Rough figures, taken from calculations and perturbed at random

bixbyite indium sesquioxide [Ia3̄, no. 206], Fᵢ–Mg_In / approximate HSE06 hybrid DFT (remark: Mg_In–F_i can rearrange into a lower defect; F_i can rearrange into a lower defect) / binding energy (positive if they attract) (Fermi level at the conduction band's bottom) -0.15 eV
monoclinic hafnium dioxide [P2₁/c, no. 14], N_O–La_Hf / approximate HSE06 hybrid DFT (remark: La_Hf–N_O(+1) has rearranged away from the named sites; the host may rearrange around La_Hf–N_O(+1)) / binding energy (positive if they attract) (La_Hf(-1) + N_O(+2) → La_Hf–N_O(+1)) 0.83 eV
wurtzite gallium mononitride [P6₃mc, no. 186], P_N–C_Ga / approximate HSE06 hybrid DFT (remark: C_Ga–P_N(+5) may not be converged; C_Ga–P_N can rearrange into a lower defect) / binding energy (positive if they attract) (C_Ga(+2) + P_N(+1) + 2 h⁺ → C_Ga–P_N(+5)) 2.65 eV
alpha-quartz silicon(IV) oxide [P3₂21, no. 154], Zr_Si–P_Si / approximate HSE06 hybrid DFT / binding energy (positive if they attract) (between neutral defects) 0.77 eV